{"formula": "erbium orthovanadate (ErVO₄)", "sg": "I4₁/amd, no. 141", "xc": "ML-r2SCAN", "cell volume per atom [A^3/atom]": 13}